Surrogate-model predictions

crystal  functional  remark  work of separation [J/m²]
trigonal GaPO4(0001) covered by tetragonal VNi3(001)  estimated r2SCAN+rVV10  this method failed a lab check: work of separation  2.57
trigonal BeF2(10-10) covered by hexagonal BaNiO3(11-20)  estimated r2SCAN+rVV10  -  1.46
orthorhombic ZrO2(100) covered by cubic BaZrO3(100)  estimated r2SCAN+rVV10  -  1.61
Fm-3m TiN(100) on P4/nmm TaMoN(001)  estimated r2SCAN+rVV10  -  3.69
cubic ErMg(110) covered by hexagonal ZrTe(10-10)  estimated r2SCAN+rVV10  -  1.66
cubic LaZn(110) covered by monoclinic Nb6C5(11-1)  estimated r2SCAN+rVV10  -  3.2
P4/mmm MnIr(110) on Fm-3m YH2(110)  estimated r2SCAN+rVV10  -  2.59
Pm-3m HoMg(100) on P63/mmc Ti3SiC2(0001)  estimated r2SCAN+rVV10  -  3.54
cubic Nb(110) covered by cubic LaMg3(100)  estimated r2SCAN+rVV10  -  2.27
Pm-3m NdCd(111) on Fm-3m Au(111)  estimated r2SCAN+rVV10  -  2.71
I4/mmm WSi2(101) on Fd-3m ZnGa2O4(100)  estimated r2SCAN+rVV10  this method failed a lab check: work of separation  2.41
I4/mcm V5Si3(101) on P6/mmm ThIr5(0001)  estimated r2SCAN+rVV10  -  6.01
tetragonal NbRu(101) covered by tetragonal NbIr(100)  estimated r2SCAN+rVV10  -  5.02
cubic Cs2SnCl6(100) covered by tetragonal Ca4Sb2O(001)  estimated r2SCAN+rVV10  -  0.19
hexagonal GaN(10-10) covered by cubic LuIr2(100)  estimated r2SCAN+rVV10  this method failed a lab check: work of separation  3.04
hexagonal Ti2GaC(0001) covered by cubic YH2(110)  estimated r2SCAN+rVV10  -  1.99
tetragonal Mo2N(100) covered by trigonal Ag2F(10-10)  estimated r2SCAN+rVV10  -  2.12
rhombohedral RbNdSe2(10-11) covered by cubic AlAs(110)  estimated r2SCAN+rVV10  -  0.37
orthorhombic Te2SO7(010) covered by trigonal CaMg2Bi2(10-11)  estimated r2SCAN+rVV10  -  0.38
cubic PrH2(110) covered by cubic LaNi2(100)  estimated r2SCAN+rVV10  -  1.68
cubic AgBr(110) covered by cubic TlBr(110)  estimated r2SCAN+rVV10  -  0.71
tetragonal HfSiO4(101) covered by hexagonal Hf(0001)  estimated r2SCAN+rVV10  this method failed a lab check: work of separation  1.92
rhombohedral RbSmO2(10-14) covered by cubic TmMg(100)  estimated r2SCAN+rVV10  this method failed a lab check: work of separation  1.6
hexagonal WB2(0001) covered by rhombohedral Pt2Te3(0001)  estimated r2SCAN+rVV10  -  2.06